Throughout this document, values are a machine-learned model's estimates of what the named functional would produce, not calculations or measurements. Some random noise has been added.

Surrogate HSE06 | a single Fe atom replacing Si immediately neighbouring substitutional vanadium on the Si site in SiGe | neutral-pair binding energy (positive when the pair is more stable than its separate neutral parts) | 1.6 eV
In surrogate r2SCAN+rVV10, the relaxed separation work (lower of the values for leaving the impurity on the film or on the substrate) associated with a layer of Ce(001) on a substrate of TaSi2(10-11) (C40 structure) with Mn at 1.50 monolayer coverage sandwiched between them (remark: this method has passed no lab check, and failed one on pairs that react) is about 3.56 J/m2.
System: anatase TiO2 with the N-on-O substitution sitting right next to a single Cr atom replacing Ti; functional: surrogate HSE06; neutral binding energy (referenced to the two isolated neutral defects, positive if pairing is favoured): 1.6 eV.
For the pair dissociation energy (energy needed to split the neutral pair into isolated neutral defects) of wurtzite ZnO with H at an interstitial site sitting right next to the B interstitial, surrogate HSE06 yields 1.3 eV.
According to surrogate HSE06, the binding energy (drop in energy from two distant neutral defects to one neutral pair) for the defect formed when an empty Al lattice site captures a single W interstitial in AlAs equals 4.40 eV.
When interstitial Zn in the first coordination shell of Cu at a site normally held by C in C (Fd-3m) is treated with surrogate HSE06, the defect-pair binding energy (all species neutral, positive for attraction) is 5.8 eV.
The relaxed work of separation (impurity left on the energetically preferred surface) for Pd(111) bonded to ZnO(11-20) (wurtzite structure) with 10.3 Cl atoms per square nanometre in between (remark: not checked against measurements), according to surrogate r2SCAN, is 0.28 J/m2.
Estimated total binding energy (fully separated minus clustered, neutral charge states throughout) for the N2PV cluster in Ge (Fd-3m) (surrogate HSE06): 4.8 eV.
Result for a pair of adjacent defects in In0.5Ga0.5As, with In and Ga in alternate (001) planes (the real alloy is mostly random) comprising substitutional C on the As site and one Br atom in place of a host As atom, surrogate HSE06 level, binding energy (drop in energy from two distant neutral defects to one neutral pair): about 1.4 eV.
Within the surrogate HSE06 approximation, the pair dissociation energy (energy needed to split the neutral pair into isolated neutral defects) for the 1NN complex of substitutional N on the O site with Br substituting for O in rutile SnO2 takes the value 2.1 eV.
In surrogate HSE06, the binding energy (energy released when two neutral defects form a neutral pair) associated with the nearest-neighbour configuration of Pd at an interstitial site and the Cu_i defect in germanium is 0.76 eV.
With exchange and correlation described by surrogate HSE06, the neutral-pair binding energy for the product of the Ag interstitial falling into the Se vacancy in ZnSe is 2.4 eV.
The surrogate r2SCAN value of the interfacial work of separation for the CoAl(110)/C54-type TiSi2(001) stack with F at an areal density of 3.8 nm^-2 between the layers (remark: not checked against measurements) is 1.8 J/m².
Property: dopant segregation energy (positive if the dopant prefers the semiconductor interior to every interface site); system: an interface between Os (hcp) and Ge(001) containing Te at a site normally held by Ge (remark: an idealized interface); surrogate r2SCAN value: -1.8 eV.
